| Compound | Space group | Case | Method | Result |
|---|---|---|---|---|
| monoclinic Bi1 S6 Sc2 Tl3 | C2/m | for T = 300 K | ML-r2SCAN+rVV10 | isotopically pure κph 1.10 W/mK |
| Li2HgSiTe2S2 | C2 | (100) surface | ML-r²SCAN | VBM depth below vacuum 5.21 eV |